ML-r2SCAN+rVV10 and r2SCAN predicts that Mg3Ge2O5(OH)4 (space group P31m) has a largest longitudinal open-circuit electric field per unit uniaxial stress of 149 mV m/N.
ML-r2SCAN+rVV10 gives HfH2(112) [I4/mmm] deposited on YSi2(11-20) [P6/mmm] a shortest nearest-neighbour distance across the interface of 2.35 Å.
ML-r2SCAN+rVV10 predicts that AlTh2C2 (space group I4/mmm, tetragonal) has an elastic modulus c33 of 249 GPa.
ML-HSE06 predicts that Sr3TeO6 (space group R-3, rhombohedral) has a predicted minimum direct band gap of 4.99 eV.
ML-r2SCAN+rVV10 gives Ir2P(100) [Fm-3m] deposited on LaPd3(111) [Pm-3m] a work function difference (Ir2P minus LaPd3) of 1.50 eV.
ML-r2SCAN predicts that TaSnO (space group Cmcm, orthorhombic) has a V/N of 17.7 Å³/atom.
ML-r2SCAN+U predicts that AlRhY2O6 (space group P-6m2, hexagonal) has a lattice contribution to the permittivity ε_latt of 12.1.
ML-r2SCAN predicts that Mg4Mn4AlIr2 (space group Cm) has a resistivity × MFP along the best axis of 22.9 ×10⁻¹⁶ Ω m².
ML-HSE06 predicts that Hf3BaO4F6 (space group Fm-3m, cubic) has a predicted band gap with SOC of 7.05 eV.
ML-r2SCAN gives AgZn2Sr8 (space group C2/m, monoclinic) a DOS at EF of 0.88 per eV per atom.
ML-r2SCAN predicts that Mg5MnZr6 (space group P4/mmm, tetragonal) has a maximum local moment m_max of 3.87 Bohr magnetons.
ML-HSE06 gives ZrC (space group Fm-3m, cubic) a mass density of 6.62 g/cm^3.